ML-r2SCAN with HSE06's shift predicts that amorphous B80Si12Zr8 oxide (remark: a learned potential made the glass; this method failed a lab check) has a predicted optical band gap (Tauc) of 6.4 eV. ML-r2SCAN with HSE06's shift gives glassy Ta0.43Y0.34Zr0.18Si0.05O2.045 (remark: a learned potential made the glass; this method failed a lab check) a predicted optical band gap (Tauc) of 5.0 eV. ML-r2SCAN with HSE06's shift gives glassy Sn0.09Sb0.21Te0.7 (remark: a learned potential made the glass; this method failed a lab check) a predicted optical band gap (Tauc) of 0.4 eV. ML-r2SCAN with HSE06's shift predicts that glassy In0.4Ge0.31As0.29 (remark: a learned potential made the glass; this method failed a lab check) has a predicted optical band gap (Tauc) of 0.4 eV. ML-r2SCAN with HSE06's shift predicts that amorphous Al67Sb17Ti16 oxide (remark: a learned potential made the glass; this method failed a lab check) has a predicted optical band gap (Tauc) of 4.2 eV. ML-r2SCAN with HSE06's shift predicts that amorphous W47Si40Al9Cr4 oxide (remark: a learned potential made the glass; this method failed a lab check) has a predicted optical band gap (Tauc) of 4.3 eV. ML-r2SCAN with HSE06's shift predicts that amorphous Sb28S38Se34 (remark: a learned potential made the glass; this method failed a lab check) has a predicted optical band gap (Tauc) of 1.4 eV. ML-r2SCAN with HSE06's shift predicts that glassy Zr0.68Ta0.32O2.16 (remark: a learned potential made the glass; this method failed a lab check) has a predicted optical band gap (Tauc) of 4.9 eV. ML-r2SCAN with HSE06's shift gives glassy Si0.55Al0.28Zr0.17O1.86 (remark: a learned potential made the glass; this method failed a lab check) a predicted optical band gap (Tauc) of 5.8 eV. ML-r2SCAN with HSE06's shift gives amorphous As34Ge25S25In16 (remark: a learned potential made the glass; this method failed a lab check) a predicted optical band gap (Tauc) of 0.7 eV. ML-r2SCAN with HSE06's shift gives glassy Al0.55Si0.27W0.18O1.905 (remark: a learned potential made the glass; this method failed a lab check) a predicted optical band gap (Tauc) of 4.5 eV. ML-r2SCAN with HSE06's shift predicts that glassy Ge0.06N0.02Te0.68Se0.24 (remark: a learned potential made the glass; this method failed a lab check) has a predicted optical band gap (Tauc) of 0.6 eV. ML-r2SCAN with HSE06's shift predicts that amorphous Ta60B17Si12Ca11 oxide (remark: a learned potential made the glass; this method failed a lab check) has a predicted optical band gap (Tauc) of 4.9 eV. ML-r2SCAN with HSE06's shift predicts that glassy Hf0.5Al0.42Si0.06La0.02O1.78 (remark: a learned potential made the glass; this method failed a lab check) has a predicted optical band gap (Tauc) of 5.8 eV. ML-r2SCAN with HSE06's shift gives amorphous Zr57Hf43 oxynitride with 22% N (remark: a learned potential made the glass; this method failed a lab check) a predicted optical band gap (Tauc) of 3.6 eV. ML-r2SCAN with HSE06's shift predicts that amorphous Mo39Si38Ti14As9 oxide (remark: a learned potential made the glass; this method failed a lab check) has a predicted optical band gap (Tauc) of 4.2 eV. ML-r2SCAN with HSE06's shift predicts that glassy Ta0.53Si0.47O2.265 (remark: a learned potential made the glass; this method failed a lab check) has a predicted optical band gap (Tauc) of 5.1 eV. ML-r2SCAN with HSE06's shift predicts that amorphous S12Sn12Si15Te61 (remark: a learned potential made the glass; this method failed a lab check) has a predicted optical band gap (Tauc) of 0.7 eV. ML-r2SCAN with HSE06's shift gives amorphous Ag54Se28Hf18 (remark: a learned potential made the glass; this method failed a lab check) a predicted optical band gap (Tauc) of 1.8 eV. ML-r2SCAN with HSE06's shift gives glassy SiMgOxNy (Si:Mg = 51:49, O:N = 89:11) (remark: a learned potential made the glass; this method failed a lab check) a predicted optical band gap (Tauc) of 5.5 eV. ML-r2SCAN with HSE06's shift predicts that amorphous Al74Si23B3 oxynitride with 50% N (remark: a learned potential made the glass; this method failed a lab check) has a predicted optical band gap (Tauc) of 4.7 eV. ML-r2SCAN with HSE06's shift predicts that amorphous Sb46Ge16Te20Se18 (remark: a learned potential made the glass; this method failed a lab check) has a predicted optical band gap (Tauc) of 0.4 eV. ML-r2SCAN with HSE06's shift gives glassy SiZnOxNy (Si:Zn = 74:26, O:N = 50:50) (remark: a learned potential made the glass; this method failed a lab check) a predicted optical band gap (Tauc) of 4.2 eV. ML-r2SCAN with HSE06's shift predicts that glassy Mg0.43Ti0.35Sr0.22O1.35 (remark: a learned potential made the glass; this method failed a lab check) has a predicted optical band gap (Tauc) of 4.7 eV. ML-r2SCAN with HSE06's shift gives glassy Ta0.39Ti0.24Nb0.21Si0.16O2.3 (remark: a learned potential made the glass; this method failed a lab check) a predicted optical band gap (Tauc) of 4.3 eV. ML-r2SCAN with HSE06's shift predicts that amorphous Bi28S45Se27 (remark: a learned potential made the glass; this method failed a lab check) has a predicted optical band gap (Tauc) of 1.6 eV. ML-r2SCAN with HSE06's shift gives glassy Zr0.8Nb0.2O2.1 (remark: a learned potential made the glass; this method failed a lab check) a predicted optical band gap (Tauc) of 4.5 eV. ML-r2SCAN with HSE06's shift predicts that glassy Si0.69Ca0.22Zr0.09O1.78 (remark: a learned potential made the glass; this method failed a lab check) has a predicted optical band gap (Tauc) of 6.0 eV. ML-r2SCAN with HSE06's shift gives glassy La0.86Hf0.14O1.57 (remark: a learned potential made the glass; this method failed a lab check) a predicted optical band gap (Tauc) of 5.0 eV. ML-r2SCAN with HSE06's shift gives glassy In0.21Ge0.34Te0.26S0.19 (remark: a learned potential made the glass; this method failed a lab check) a predicted optical band gap (Tauc) of 0.4 eV. ML-r2SCAN with HSE06's shift gives amorphous Si68Hf32 oxide (remark: a learned potential made the glass; this method failed a lab check) a predicted optical band gap (Tauc) of 6.2 eV. ML-r2SCAN with HSE06's shift gives amorphous Ba60Te40 oxide (remark: a learned potential made the glass; this method failed a lab check) a predicted optical band gap (Tauc) of 3.8 eV.